Task: estimate the ML-r²SCAN result for CaMgAgGa₂ (space group Imm2, No. 44).
Answer: plasma frequency ω_p 5.56 eV

Q: What does ML-r²SCAN give for NaFe₃Al₉ (space group C2/m, No. 12)?
A: The plasma frequency ω_p is 3.16 eV.

Task: estimate the ML-r²SCAN result for V₆Sc₅Ru (space group Immm, No. 71).
Answer: plasma frequency ω_p 1.95 eV

Q: What does ML-r²SCAN give for Zr₂Zn₆Ag₃SO₁₂ (space group Fd3̄m, No. 227)?
A: The plasma frequency ω_p is 1.11 eV.

Task: estimate the ML-r²SCAN result for YBi₃As₂ (space group P6₃/mmc, No. 194).
Answer: plasma frequency ω_p 2.61 eV

Task: estimate the ML-r²SCAN result for Sc₂Al₂Ti (space group I4/mmm, No. 139).
Answer: plasma frequency ω_p 2.77 eV

Task: estimate the ML-r²SCAN result for Y₂Nb₃Ir (space group R3̄m, No. 166).
Answer: plasma frequency ω_p 3.74 eV

Q: What does ML-r²SCAN give for BaAgZn₂ (space group Pmmn, No. 59)?
A: The plasma frequency ω_p is 4.41 eV.